Predictions of a model fitted to DFT for materials that may not exist (not simulated directly)

## Hf2Ni6C [Fm-3m]
ML-r2SCAN meta-GGA results
net spin moment: 0.00 μ_B/atom

## Mg4Ga5P5N16 [P212121]
ML-r²SCAN+rVV10 results
predicted direct gap E_g,dir with spin-orbit coupling included: 3.7 eV

## La8Ru3Rh [No. 8]
ML-r2SCAN meta-GGA results
DOS at the Fermi level: 0.71 per eV per atom

## Zr2IrSi3 [Cm]
ML-r2SCAN meta-GGA results
absorption cross section per particle volume (C_abs/V) for a small sphere immersed in water, 400 to 700 nm: 12 μm²/μm³

## CsMg2Y3O4(BO3)2 [P2]
ML-r²SCAN+U results
Young modulus: 128 GPa

## Pb3Ta4O13 [No. 160]
ML-r2SCAN meta-GGA results
A^U: 0.4

## ZrFeAuZn [No. 216]
ML-r2SCAN meta-GGA results
reflectance at 650 nm: 51 %

## V14HfRh [No. 65]
ML-r2SCAN meta-GGA results
spin-orbit-corrected formation energy per atom: -0.1 eV/atom

## Sr2Ti2Cu [C2/c]
ML-r2SCAN meta-GGA results
N(E_F): 0.7 per eV per atom

## GaBBr3 [Pnnm]
ML-r²SCAN+rVV10 shifted to the HSE06 gap results
ideal solar conversion efficiency of a 0.5 micron thick PV cell without phonon-assisted absorption: 0 %

## Lu6TaNb5Sn2Au3 [No. 146]
ML-r2SCAN meta-GGA results
C33: 175 GPa

## CsSnSe3 [No. 2], at 300 kelvin
ML-r²SCAN+rVV10 results
median mean free path of heat carriers: 11 nm

## AgGeF3 [No. 160]
ML-r2SCAN meta-GGA results
bulk modulus: 23 GPa

## RaPd2SnSe4 [No. 121]
ML-r²SCAN+rVV10 results
reflectance at 550 nm: 28 %

## NaCuS [No. 129]
ML-DD-r²SCANH with spin-orbit coupling results
E_g^dir − E_g (DD-r2SCANH): 0.00 eV

## LuCe4O4S5 [No. 139]
ML-r2SCAN meta-GGA results
ħω_p (max): 0.8 eV

## Fm-3m NbC(100) on I4/mmm Ba2ZrO4(001)
ML-r²SCAN+rVV10 results
shortest interatomic distance across the interface: 2.1 Å

## Ag6(PF6)F6 [No. 148]
ML-r2SCAN meta-GGA results
electrical resistivity times electron mean free path (ρ·λ) for transport along the best axis: 115 ×10⁻¹⁶ Ω m²

## PrZrCl7 [No. 115]
ML-r²SCAN+rVV10 shifted to the HSE06 gap results
optical birefringence at 589 nm: 0.04

## C8H6ClN3O [No. 2]
ML-r²SCAN + SOC results
conduction-band spin-splitting coefficient α: 0.000 eV Å

## Ca3Mo2Ge3O12 [No. 230]
ML-r²SCAN+U results
lattice vibrational free energy at 100 K: 68 meV/atom

## Na2HfGe2O7 [No. 60]
ML-r²SCAN shifted to the HSE06 gap results
index of refraction at 589 nm: 1.7

## Ac3Sc7In8Se27 [No. 173], at 300 kelvin
ML-r²SCAN+rVV10 results
heat-capacity-weighted anharmonic phonon linewidth as a percentage of frequency: 2.9

## La3RhSn2 [Pnma]
ML-r2SCAN meta-GGA results
cohesive energy with SOC: 4.7 eV/atom